In contrast, SmZnSbS has an ML-estimated band gap energy of 0.9 eV.